Learned estimates of DFT results (not calculations).

Ca2Zr2Ga2SiO11 (space group Imma, #74) by ML-r²SCAN shifted to the HSE06 gap -> refractive index at a wavelength of 589 nm 1.89
Li2ZnSiSe4 (space group I-4, #82) by ML-r²SCAN shifted to the HSE06 gap -> refractive index at a wavelength of 589 nm 2.36
Zn3B7O13Br (space group F-43c, #219) by ML-r²SCAN shifted to the HSE06 gap -> refractive index at a wavelength of 589 nm 1.75
Mg2BiNb2O8 (space group P-1) by ML-r²SCAN shifted to the HSE06 gap -> refractive index at a wavelength of 589 nm 2.03
TlHoSe2 (space group R-3m, #166) by ML-r²SCAN+rVV10 shifted to the HSE06 gap -> refractive index at a wavelength of 589 nm 2.98
La2Eu2Al3H19 (space group P-31m, #162) by ML-r²SCAN shifted to the HSE06 gap -> refractive index at a wavelength of 589 nm 2.45
ordered Rb0.5Li0.5W6CCl18 (space group P-1, #2) by ML-r²SCAN+U+rVV10 shifted to the HSE06 gap -> refractive index at a wavelength of 589 nm 2.38
Na14Mn2S9 (space group P-3) by ML-r²SCAN shifted to the HSE06 gap -> refractive index at a wavelength of 589 nm 1.98
Be3PN (space group R-3c, #167) by ML-r²SCAN shifted to the HSE06 gap -> refractive index at a wavelength of 589 nm 2.96
TlHgClF2 (space group P4mm) by ML-r²SCAN+rVV10 shifted to the HSE06 gap -> refractive index at a wavelength of 589 nm 1.98
C15H13BrS2O2 (space group P-1, #2) by ML-r²SCAN+rVV10 shifted to the HSE06 gap -> refractive index at a wavelength of 589 nm 1.94
Cs2CoSiO4 (space group Cmc21, #36) by ML-r²SCAN+U shifted to the HSE06 gap -> refractive index at a wavelength of 589 nm 1.73
ZnAg2TiS4 (space group I-42m, #121) by ML-r²SCAN shifted to the HSE06 gap -> refractive index at a wavelength of 589 nm 3.08
FrZnPo (space group Pmma, #51) by ML-r²SCAN+rVV10 shifted to the HSE06 gap -> refractive index at a wavelength of 589 nm 3.05
BeMn2O4 (space group I41/a, #88) by ML-r²SCAN+U shifted to the HSE06 gap -> refractive index at a wavelength of 589 nm 2.37
C8H12Cl2N6O4 (space group C2/c, #15) by ML-r²SCAN+rVV10 shifted to the HSE06 gap -> refractive index at a wavelength of 589 nm 1.82